Within ML-DFT (r2SCAN), Fe0.71Zr0.08Hf0.06B0.15 metallic glass (remark: a learned potential made the glass) is found to have a mean bond length of 2.59 Å. Zn5CoCu2Ni9Pt4 (P1) was studied in ML-DFT (r2SCAN), where its absorption of a small sphere in water (400 to 700 nm) equals 17 μm²/μm³. Within ML-DFT (r2SCAN), CaLa2ZnSb2Au2 (Cmmm) is found to have a volume of 27 Å³ per atom. Within ML-r2SCAN+rVV10, C7H19Cl2N3ORuS (Cc) is found to have a density of 1.8 g/cm³. LiMg2V3O10 (P21/m) was studied in ML-r2SCAN+U, where its hole density of states mass equals 10 m_e. Within ML-DFT (r2SCAN), NbZnNi2 (P4/mmm) is found to have an absorption of a small sphere in water (400 to 700 nm) of 16 μm²/μm³. Within ML-DFT (r2SCAN), Sc2Mg (C2/m) is found to have an interband ε2 (0.5 eV) of 60. Cr8In10NiN3 (P-1) was studied in ML-DFT (r2SCAN), where its Young's modulus equals 115 GPa. LiHoCdP2 (Cm) (at T = 300 K) was studied in ML-r2SCAN+rVV10, where its isochoric heat capacity equals 1.9 MJ/(m³ K). Within ML-r2SCAN+rVV10, the TiAl(101)/YSi(010) interface is found to have a spacing of 2.4 Å. Ca2Pd4WSn3 (P-4m2) was studied in ML-DFT (r2SCAN), where its resistivity times mean free path equals 21 ×10⁻¹⁶ Ω m². NiMnO2F2 (P2/c) was studied in ML-r2SCAN+U, where its mean sound speed equals 4.4 km/s. Within ML-r2SCAN+rVV10 shifted to the HSE06 gap, Y2CdSe4 (Pbam) is found to have a refractive index at long wavelengths of 2.7. Au7Al3 (P63mc) was studied in ML-DFT (r2SCAN), where its states at the Fermi level equals 0.24 per eV per atom. Within ML-DFT (r2SCAN), Ca2Pt6SiB (R-3m) is found to have a hydrostatic bulk modulus of 154 GPa. KHoSe2 (R-3m) was studied in ML-r2SCAN+rVV10 and r2SCAN, where its strongest infrared line equals 137 cm-1.